Estimates, from a fitted model

For each compound: ML-estimated formation enthalpy [eV atom⁻¹]; ML-estimated Debye temperature [K]
Pb3Co2 | 0.14 171
TlAg3Se2 | -0.20 132
Ti3.6Zr1.4Sn3 | -0.55 324
KMo3H10N3O10 | -1.22 299
Be2Ta2O7 | -3.04 557
MoN0.516Ir0.344 | -0.31 437
Cd2N6 | 0.53 237
GdO2 | -3.28 402
HoGaO3 | -3.14 495
PbF3 | -2.15 216
CoMoH2O5 | -1.52 354
Ca6Fe13Pb | -0.02 315
NdFeS3 | -1.50 306
HfBi6PtO13 | -1.53 259
Sc2TeO2 | -3.06 376
Ba6NaMg3H19 | -0.52 350
Ag3MoNO3 | -0.73 182
Na6BC6N11 | -0.34 363
Sm3GaN4 | -1.42 405
TaP0.747As0.083 | -0.84 372
Nb2Si | -0.61 484
CdBiTe2Br | -0.46 147
Sr2Pd | -0.44 169
HoCu6Ga6 | -0.28 360
MgPt2 | -0.60 268
GePt3 | -0.40 237
F6Mn2Pt | -2.41 305
FeIBr2 | -0.57 127
GeCl3 | -1.03 144
GdIr | -0.70 206
Bi2Pb2O7 | -1.11 296
Sb3Ru (space group Im-3) | -0.23 269